Formula; Space group; System; Theory; Remark; Result
C14H8Co2N6O; C2/c; neutral cobalt vacancy, Co-rich; ML-r²SCAN+rVV10; -; formation energy 3.60 eV
Cs5Rb15Ag4Te4O8; P2; -; ML-r²SCAN+rVV10; -; predicted band gap 1.72 eV
Au(111)/monolayer antimonene; -; -; ML-r²SCAN+rVV10 with HSE06 band edges; this method failed a lab check; electron barrier 0.76 eV
junction between AlGaSb (75% Al) and Al0.5Ga0.5As0.3125Sb0.6875, coherently strained to (001)-oriented InAs; -; -; ML-HSE06 + SOC; this method failed a lab check; electron barrier from the first layer into the second -0.24 eV
KNa11BiNb3O16; R3; neutral bismuth vacancy, Bi-rich; ML-r2SCAN meta-GGA; -; formation energy 7.86 eV
LaY4Lu3O12; P1; -; ML-r2SCAN meta-GGA; -; static dielectric constant 16.8
Rb3AgF4; Pmn21; -; ML-r2SCAN meta-GGA; without LO-TO splitting; highest zone-center phonon 320 cm-1
Ag2Al2TiS6; P-31m; -; ML-r2SCAN meta-GGA; without LO-TO splitting; highest zone-center phonon 406 cm-1
Mo(110)/Ti-terminated PbTiO3(100) interface; -; -; ML-r²SCAN+rVV10; this method failed a lab check; work of separation 2.24 J/m²
La3Al12Rh7; P4/mmm; -; ML-r2SCAN meta-GGA; -; plasma frequency 3.29 eV
Rb6PdTe2 (013); Immm; -; ML-r²SCAN+rVV10; -; surface energy 0.24 J/m2
AlOs/amorphous ZrO2; -; -; ML-r2SCAN meta-GGA; "a learned potential made the glass; this method failed a lab check"; effective work function 3.88 eV
BiPO3; Pnma; -; ML-HSEsol; -; predicted band gap 2.75 eV
Ti3Sb on InP(001); -; -; ML-r²SCAN with HSE06 band edges; this method failed a lab check; electron barrier 0.32 eV
C5H11IN2OS; P-1; at 300 K; ML-r2SCAN meta-GGA; -; isotopically pure lattice thermal conductivity 1.13 W/(m K)
Ti2CuSe3; P-62m; (10-10) surface; ML-r2SCAN meta-GGA; -; work function 4.65 eV